Values estimated by a neural network for possibly hypothetical materials.

When LaGa4Al8 in I4/mmm is calculated with ML-PBEsol, the ρ(300 K) is 14.7 micro-ohm cm.
We ran ML-r2SCAN on a (112)-oriented HfVCo surface in No. 74 and found that its surface energy is 2.64 J/m2.
When BaAl2Zn in No. 63 is calculated with ML-r2SCAN, the modulus of rigidity (G) is 30.0 GPa.
When Ta3Nb2V6As6C22 in No. 166 is calculated with ML-HSE06, the predicted band-gap energy is 0.00 eV.
We ran ML-r²SCAN with HSE06 band edges on Ru on a ZnO(000-1) substrate (remark: this method failed a lab check) and found that its n-type barrier height is 0.09 eV.
When the NaTaO3/PbHfxSn1−xO3 (x = 0.25) interface on SrHfO3(001) is calculated with an ML model of a dielectric-dependent hybrid with spin–orbit coupling (remark: this method failed a lab check), the valence band lineup (NaTaO3 measured from PbHf0.25Sn0.75O3) is -0.49 eV.
We ran ML-r2SCAN on Na10Ni2Ag5H30Ir3 in No. 164 and found that its formation energy per atom is -0.22 eV per atom.
We ran ML-r²SCAN+rVV10 on R-3c AlF3(0001) on P63/mmc Hf3Al3C5(0001) (remark: this method failed a lab check) and found that its work per unit area to separate the interface into two free surfaces is 2.06 J/m2.
When CsAl2Si2O7(OH)2·H2O in No. 33 is calculated with ML-r2SCAN, the CBM effective mass is 0.54 m_e.
We ran ML-r2SCAN on Sc5C in No. 166 and found that its formation energy per atom is -0.23 eV per atom.
When ML HfS2 on a VN(100) electrode is calculated with ML-r²SCAN+rVV10 with HSE06 band edges (remark: this method failed a lab check), the n-type barrier height is 0.26 eV.
We ran ML-r2SCAN on a neutral Mn vacancy in Ba3YMnS6 in R-3c (Mn-rich) and found that its defect formation enthalpy ΔH_f is 3.39 eV.
We ran ML-r²SCAN+rVV10 on Rb3TlRu3O14 in No. 15 and found that its CBM effective mass is 14.4 m_e.
When a (011)-oriented BaSe2O7 surface in No. 2 is calculated with ML-r²SCAN+U+rVV10, the surface energy is 0.30 J/m2.
When BaMoO3(100) deposited on α-W(100) is calculated with ML-r²SCAN+rVV10 (remark: this method failed a lab check), the work per unit area to separate the interface into two free surfaces is 4.01 J/m2.
When Mg2TaN3 in Cc is calculated with ML-r²SCAN, quasi-harmonic to first order, the mean linear thermal expansion coefficient at 300 K from r2SCAN is 7.9 ppm/K.
We ran ML-HSE06 on Ba2MnO4 in No. 139 and found that its predicted band-gap energy is 1.88 eV.
When a Sb vacancy defect (Vac_{Sb}) in CaMg2Sb2 in No. 164 is calculated with ML-DD-RSH-CAM (remark: further charges may be stable), the trap level E_t − E_v (+/0) is 1.37 eV.
We ran an ML model of a learned potential on amorphous SiScOx (Si:Sc = 58:42) and found that its mass density is 2.80 g cm⁻³.
We ran ML-HSE06 on O-site N (N_{O}) in Ba2SrO3 in No. 71 (remark: further charges may be stable) and found that its acceptor ionization energy (0/-) is 2.18 eV.
We ran ML-r2SCAN on Sc2Mg2Rh in No. 139 and found that its formation energy per atom is -0.46 eV per atom.
We ran ML-r²SCAN+rVV10 on CuZn(110) on top of TiO2(001) (anatase type) (remark: this method failed a lab check) and found that its reversible work per unit area to separate the interface into two free surfaces is 0.90 J/m2.
We ran ML-r²SCAN+U on BiMn(SeO3)2Cl in No. 2 (calculated at 300 K) and found that its isotope-pure lattice thermal conductivity (LTC) is 1.24 W/(m·K).
When Ir dissolved in Al at 500 K is calculated with ML-r2SCAN, the grain boundary segregation free energy is -0.63 eV.